Surrogate-model predictions for materials that may not exist (not calculations):

Formula & Symmetry & System & Method & Remark & Result \\
\hline
monoclinic Zn8Ta7O24(HCO3) & Pm & - & ML-r²SCAN & - & E_f -2.36 eV per atom \\
BiPtCr2O8 & Cmmm & - & ML-r²SCAN+U & - & E_f -1.51 eV per atom \\
CaFeHf(PO4)3 & R3c & - & ML-r²SCAN+U & - & m_h 3.01 m_0 \\
La0.56Zr0.35Al0.09O0.963N0.474 glass & - & - & ML-r²SCAN+rVV10 & a learned potential made the glass & tensile modulus 93 GPa \\
1L SnSe2 supported on Pd(110) & - & - & ML-r²SCAN+rVV10 & - & unrelaxed work of separation W_sep 2.33 J/m2 \\
Zr3In on 3C-SiC(001) & - & - & ML-r²SCAN & - & γ_int 1.28 J/m2 \\
tetragonal Y5Rh4Pt (110) surface & P4/mmm & - & ML-r²SCAN & - & surface energy per unit area 1.31 J/m2 \\
WRhGe & C2/m & - & ML-r²SCAN & - & plasma frequency ω_p 3.41 eV \\
Ge/In0.0625Al0.625Ga0.3125As0.9375Sb0.0625, (001) orientation, at the in-plane lattice constant of Si0.75Ge0.25 & - & - & ML-HSE06 + SOC & this method failed a lab check & conduction band lineup (In0.0625Al0.625Ga0.3125As0.9375Sb0.0625 measured from Ge) -0.05 eV \\
cubic Yb(111)/hexagonal Zr(10-10) interface & - & - & ML-r²SCAN+rVV10 & this method failed a lab check & interfacial work of separation 2.25 J/m2 \\
monoclinic Sr2LaAlGe2O9 & C2/c & - & ML-r²SCAN & - & E_f -2.88 eV per atom \\
orthorhombic SrI2 (101) surface & Pnma & from the bulk band edges & ML-HSE & - & E_vac − E_VBM 7.19 eV \\